cubic TiN(100)/cubic InAs(110) stack by ML-r2SCAN+rVV10 (remark: this method failed a lab check) → work of separation 0.76 J/m²
rhombohedral PdCoO₂(01-12)/monoclinic Ta₂Se₃(10-1) stack by ML-r2SCAN+rVV10 (remark: this method failed a lab check) → work of separation 0.78 J/m²
cubic NaBr(100)/triclinic HfZrO₄(001) [baddeleyite (001)] stack, lattice match 2 by ML-r2SCAN+rVV10 (remark: this method failed a lab check) → work of separation 0.67 J/m²
orthorhombic ThSe₂(001)/monoclinic TaON(100) stack by ML-r2SCAN+rVV10 (remark: this method failed a lab check) → work of separation 0.97 J/m²
cubic Si(110)/cubic Ca₃BiN(100) stack by ML-r2SCAN+rVV10 (remark: this method failed a lab check) → work of separation 1.74 J/m²
rock-salt MgO(100)/trigonal Ag₂F(01-11) stack by ML-r2SCAN+rVV10 (remark: this method failed a lab check) → work of separation 0.92 J/m²
cubic ScPt(110)/fcc Au(111) stack by ML-r2SCAN+rVV10 (remark: this method failed a lab check) → work of separation 2.73 J/m²
P21/m ZrTe3(10-1) on Immm K2PtS2(011), fit 2 by ML-r2SCAN+rVV10 (remark: this method failed a lab check) → work of separation 0.35 J/m²
P63/mmc Ti2AlN(0001) on R-3m RbHoO2(10-11) by ML-r2SCAN+rVV10 (remark: this method failed a lab check) → work of separation 0.99 J/m²
R-3m BaNiF6(10-10) on C2/c Bi2Se3O10(110) by ML-r2SCAN+rVV10 (remark: this method failed a lab check) → work of separation 0.33 J/m²
tetragonal Mo₃B₂(100)/rhombohedral AlF₃(01-12) stack by ML-r2SCAN+rVV10 (remark: this method failed a lab check) → work of separation 0.79 J/m²
tetragonal BiOBr(001)/cubic Y₂O₃(110) stack by ML-r2SCAN+rVV10 (remark: this method failed a lab check) → work of separation 0.34 J/m²